Surrogate-model predictions for materials that may not exist (not calculations):

formula	symmetry	theory	remark	result
trigonal MnRe2Br6	P-31m	ML-r²SCAN+rVV10	-	enthalpy of formation -0.53 eV per atom
PtGa2 on α-Ga2O3(0001)	-	ML-r²SCAN	-	interfacial energy per unit area (γ_int) 1.28 J/m^2
monoclinic Tl2MoI4Cl2	C2/m	ML-r²SCAN+U+rVV10	-	electron band mass 1.39 mₑ
monoclinic Li4BeO3	Cc	ML-r²SCAN+U	-	bulk modulus B 93 GPa
tetragonal CuAl2O4(102) slab	I-4	ML-r²SCAN	-	IP 6.16 eV
amorphous Ge76Mg24 oxide	-	ML-r²SCAN with HSE06's shift	a learned potential made the glass; this method failed a lab check	predicted Tauc-plot optical bandgap 4.20 eV
tetragonal Al2GeS	I-42d	ML-r²SCANh	-	predicted energy band gap 1.99 eV
amorphous 69.4La2O3·15.7Al2O3·14.8SiO2	-	ML-r²SCAN	a learned potential made the glass	formation energy -3.45 eV per atom
a-(TiO2)0.73(SiO2)0.27	-	ML-r²SCAN+rVV10	a learned potential made the glass	formation energy -3.18 eV per atom
rhombohedral Y5Mg2(01-15) slab	R-3m	ML-r²SCAN	-	work function Φ 3.28 eV
P21/c As2S3(010) on Pnma CaH2(100)	-	ML-r²SCAN+rVV10 with HSE06 band edges	-	barrier height for holes going from As2S3 to CaH2 0.04 eV
amorphous Ge38Al10Sb21Se31	-	ML-r²SCAN+rVV10	a learned potential made the glass	formation energy -0.17 eV per atom